Machine-learning estimates, not calculations

monoclinic HfO2, defect pair of a carbon-on-oxygen substitution and a tungsten-on-hafnium substitution / ML-HSE06 hybrid DFT / binding energy (positive if they attract) (C_O(+6) + W_Hf(+2) → C_O–W_Hf(+8)): -2.31 eV
HfSiO4 [I4_1/amd], defect pair of an indium-on-silicon substitution and a sulfur-on-oxygen substitution / ML-predicted HSE06 hybrid DFT / binding energy (positive if they attract) (In_Si(-1) + S_O(-2) → In_Si–S_O(-3)): 0.51 eV
cubic In2O3, defect pair of a germanium-on-indium substitution and interstitial nitrogen / ML-HSE06 hybrid DFT / binding energy (positive if they attract) (Ge_In(+1) + N_i(+1) → Ge_In–N_i(+2)): 0.16 eV
zinc-blende SiGe, defect pair of a boron-on-silicon substitution and a phosphorus-on-silicon substitution, ordered alloy / estimated HSE06 hybrid DFT / binding energy (positive if they attract) (B_Si(-1) + P_Si(+1) → B_Si–P_Si(0)): 0.28 eV